The ML-estimated photoelectric work function associated with Co0.92Rh0.08 is 3.97 eV.

As for Bi4Sb2S2O7, its ML-estimated work function is 4.78 eV.